Q: What does ML-DFT-r2SCAN give for the (01-15) face of CaCu2Bi (#166)?
A: The work function is 3.57 eV.

Task: estimate the ML-DFT-r2SCAN result for Fe12Cu15Rh4Au5 (#139).
Answer: modulus of rigidity (G) 53 GPa

Q: What does ML-DFT-r2SCAN give for the (101) face of CaIn2O4 (#62) (from the bulk band edges)?
A: The VBM depth below vacuum is 6.77 eV.

Task: estimate the ML-r²SCAN+rVV10 with HSE06 band edges result for a cubic KF (100)/monoclinic ZrO2 (11-1) junction.
Answer: Ev(KF) - Ev(ZrO2) -2.11 eV

Task: estimate the ML-DFT-r2SCAN result for the (100) face of Cu5Pt10Si16 (#216).
Answer: γ_surf 1.33 J m-2

Q: What does ML-r²SCAN with HSE06 band edges give for Br_S in C7H11N3O2S (#2) (remark: further charges may be stable)?
A: The (+1/0) charge transition level above the VBM is 1.68 eV.

Q: What does ML-r²SCAN+rVV10 with HSE06 band edges give for Ce(111) on Si2N2O(110) (sinoite structure)?
A: The ΦBn is 3.33 eV.

Task: estimate the ML-DFT-HSE06 result for BaCaNa2Sb2 (#164).
Answer: estimated Eg 1.14 eV

Task: estimate the ML-r²SCAN+rVV10 result for NaCuTe (#44) (temperature: 300).
Answer: average lattice thermal conductivity κL at 300 K without isotope scattering (Boltzmann transport equation, r2SCAN) 1.16 W m⁻¹ K⁻¹

Task: estimate the ML-DFT-r2SCAN result for the a-Al2O3–crystalline TaW interface (remark: a learned potential made the glass; this method failed a lab check).
Answer: effective work function 4.17 eV

Q: What does ML-r²SCAN+rVV10 give for CuPd(110) on RhSi(110) (FeSi structure) (remark: this method failed a lab check)?
A: The work of separation W_sep is 3.34 J m-2.

Task: estimate the ML-r²SCAN+U result for MgZn3W4O16 (#3).
Answer: valence-band hole effective mass 3.3 m_e

Q: What does ML-HSE06 with spin–orbit coupling give for In0.125Al0.125Ga0.75N/Al0.0625Ga0.9375N on GaN(0001) (remark: this method failed a lab check)?
A: The Ec(Al0.0625Ga0.9375N) - Ec(In0.125Al0.125Ga0.75N) is 0.29 eV.

Q: What does ML-DFT-r2SCAN give for the (010) face of PbZr2O6 (#12) (from the bulk band edges)?
A: The VBM depth below vacuum is 7.16 eV.

Q: What does ML-r²SCAN+rVV10 with HSE06 band edges give for the YF3 (010)–Zn (0001) interface?
A: The ΦBn is 3.57 eV.

Q: What does ML-DFT-PBEsol give for the (11-22) surface of TiCrGaC (P-6m2)?
A: The γ_surf is 2.26 J m-2.